Estimates, from a fitted model

For each compound: ML-estimated formation enthalpy [eV/atom]; ML-estimated melting point [K]
Na2ZnF4 (I4/mmm) is -2.87 1010
Na2O15P6 is -2.41 891
scandium dioxide (ScO2) is -3.31 2196
F4IK is -2.00 533
Ba3F8 is -3.53 1056
AlO3 is -2.08 1242
HfPt2 is -1.07 2415
Ag2Cl7HIr is -0.60 493
O6V5 is -2.43 2275
Ag10GeS10Sb2 is -0.22 823
Br4Co2I9Y3 is -1.30 817
Mn6O7Tb is -2.30 1794
LaCd13 is -0.11 810
O6Zn2 is -0.66 818
BFe4NdO9 is -2.26 1609
cubic Eu13Na (Fm-3c) is -0.06 957
BN3Zn3 is -0.43 1423
WF4 is -2.44 701
Ba2CuO3 is -2.25 1805
Be3Co3P5 is -0.50 1465
NdGdO3 is -3.76 2445
HO3 is -0.03 234
lanthanum sulfide bromide (LaSBr) is -2.46 1506
Rh3N is 0.12 1579